an ML model of a dielectric-dependent hybrid + spin-orbit coupling predicts that Ca0.5Pb0.5HfO3/K0.5Na0.5TaO3 on PbTiO3(001) (remark: this method failed a lab check) has a band offset CBM(K$_{0.5}$Na$_{0.5}$TaO$_3$) − CBM(Ca$_{0.5}$Pb$_{0.5}$HfO$_3$) of -1.6 eV.
an ML model of a dielectric-dependent hybrid + spin-orbit coupling predicts that the junction between Ba$_{0.5}$Sr$_{0.5}$Zr$_{0.5}$Sn$_{0.5}$O$_3$ and Ba$_{0.5}$Pb$_{0.5}$Zr$_{0.5}$Hf$_{0.5}$O$_3$, (001) orientation, at the in-plane lattice constant of Ba$_{0.5}$Pb$_{0.5}$Zr$_{0.5}$Hf$_{0.5}$O$_3$ (remark: this method failed a lab check) has a band offset CBM(Ba$_{0.5}$Pb$_{0.5}$Zr$_{0.5}$Hf$_{0.5}$O$_3$) − CBM(Ba$_{0.5}$Sr$_{0.5}$Zr$_{0.5}$Sn$_{0.5}$O$_3$) of -1.1 eV.
an ML model of a dielectric-dependent hybrid + spin-orbit coupling gives PbHfO3/KNbO3 on La0.5Y0.5ScO3(001) (remark: this method failed a lab check) a band offset CBM(KNbO$_3$) − CBM(PbHfO$_3$) of -1.1 eV.
an ML model of a dielectric-dependent hybrid + spin-orbit coupling gives the junction between KNbO$_3$ and BaZr$_{0.75}$Ti$_{0.25}$O$_3$, (001) orientation, at the in-plane lattice constant of SrSnO$_3$ (remark: this method failed a lab check) a band offset CBM(BaZr$_{0.75}$Ti$_{0.25}$O$_3$) − CBM(KNbO$_3$) of 1.2 eV.
an ML model of a dielectric-dependent hybrid + spin-orbit coupling gives the junction between NaNbO$_3$ and LaAl$_{0.5}$Lu$_{0.5}$O$_3$, (001) orientation, at the in-plane lattice constant of NaSbO$_3$ (remark: this method failed a lab check) a band offset CBM(LaAl$_{0.5}$Lu$_{0.5}$O$_3$) − CBM(NaNbO$_3$) of 3.3 eV.
an ML model of a dielectric-dependent hybrid + spin-orbit coupling predicts that the junction between PbHfO$_3$ and K$_{0.5}$Ag$_{0.5}$NbO$_3$, (001) orientation, at the in-plane lattice constant of PbHfO$_3$ (remark: this method failed a lab check) has a band offset CBM(K$_{0.5}$Ag$_{0.5}$NbO$_3$) − CBM(PbHfO$_3$) of -1.2 eV.
an ML model of a dielectric-dependent hybrid + spin-orbit coupling predicts that the junction between β-Al$_{1.5}$Ga$_{0.5}$O$_3$ and β-Al$_{0.75}$Ga$_{1.25}$O$_3$, (001) orientation, at the in-plane lattice constant of β-Al$_{0.25}$Ga$_{1.75}$O$_3$ (remark: this method failed a lab check) has a band offset CBM(β-Al$_{0.75}$Ga$_{1.25}$O$_3$) − CBM(β-Al$_{1.5}$Ga$_{0.5}$O$_3$) of -0.7 eV.
an ML model of a dielectric-dependent hybrid + spin-orbit coupling predicts that YLuO3/SrHfO3 on BaTiO3(001) (remark: this method failed a lab check) has a band offset CBM(SrHfO$_3$) − CBM(YLuO$_3$) of -0.9 eV.